| Crystal | Symmetry | System | Functional | Remark | Result |
|---|---|---|---|---|---|
| Ni4Ga2Ge5 | R3m | - | ML-r²SCAN | - | enthalpy of formation -0.18 eV/atom |
| AsAuP4S15Sn | P-1, no. 2 | - | ML-r²SCAN+rVV10 | - | estimated band gap 1.13 eV |
| Tl dissolved in Al at 400 K | - | - | ML-r²SCAN | - | grain-boundary segregation free energy ΔG_seg -0.77 eV |
| R-3 BiI3(0001) on I-42d CuGaSe2(110) | - | - | ML-r²SCAN+rVV10 with HSE06 band edges | - | VBO (BiI3 − CuGaSe2) -1.29 eV |
| mullite-type Al4Bi2O9 | - | (001) surface | an ML model of the study of adsorption in HSE06 (starting from r²SCAN's structures) | - | E_ad of H using HSE06 0.37 eV |
| Ag5Co2Ni3PtV | P-6m2, no. 187 | - | ML-GGA-PBEsol | - | B_0 168 GPa |
| Zn dissolved in W at 550 K | - | - | ML-r²SCAN | - | grain-boundary segregation free energy ΔG_seg -0.92 eV |
| amorphous Ta0.3Zr0.21Se0.49 | - | - | ML-r²SCAN | a learned potential made the glass | zero-frequency dielectric constant 19.7 |
| Be4SeTe3 | Pmn21 | (230) surface | ML-r²SCAN | - | surface formation energy 0.37 J m⁻² |
| amorphous Ge0.37Si0.1As0.2S0.33 | - | - | ML-r²SCAN+rVV10 | a learned potential made the glass | E-modulus 37.8 GPa |
| TiN (100)/single-layer MoS2 | - | - | ML-r²SCAN+rVV10 | - | unrelaxed work of separation W_sep 0.78 J m⁻² |
| PuTa7HgBi3 | Immm | - | ML-r²SCAN, from the Fermi surface | - | mean plasma frequency 2.45 eV |
| Hg5SeTe4 | Imm2, no. 44 | (152) surface | ML-r²SCAN+rVV10 | - | surface formation energy 0.26 J m⁻² |
| Bi2FeLaO6 | P1, no. 1 | - | ML-r²SCAN | - | rigidity modulus 28.7 GPa |
| GaGd3O6 | Cmc2_1, no. 36 | (110) surface | ML-r²SCAN | - | E_vac − E_VBM 5.33 eV |
| AlBiK | P4/nmm, no. 129 | - | ML-r²SCAN | - | B_0 16.9 GPa |
| Mn2CuB2 | P4/mbm | - | ML-GGA-PBEsol | - | enthalpy of formation -0.28 eV/atom |
| BaLi2Ni3Sn | F-43m, no. 216 | (100) surface | ML-r²SCAN+rVV10 | - | workfunction 2.74 eV |
| AlAu6Ge | I4/mmm, no. 139 | - | ML-r²SCAN | - | ħω_p 6.31 eV |
| O12Si3Sr2Te2 | P2_13, no. 198 | - | ML-r²SCAN | - | r2SCAN electronic dielectric constant 3.35 |
| GeMnO10P2Si | P1, no. 1 | - | ML-r²SCAN+U | - | effective hole mass 19.3 m₀ |
| orthorhombic SrGa2Te4 (010)/orthorhombic MoO3 (100) heterojunction | - | - | ML-r²SCAN+rVV10 with HSE06 band edges | - | VBO (SrGa2Te4 − MoO3) 3.00 eV |
| hexagonal Al5C3N (0001)/monoclinic As2Te3 (001) junction | - | - | ML-r²SCAN+rVV10 | this method failed a lab check | W_sep 0.44 J m⁻² |
| H23C24S3N5O6 | P-1, no. 2 | - | ML-r²SCAN+rVV10 | - | electron effective mass m* 11.1 m₀ |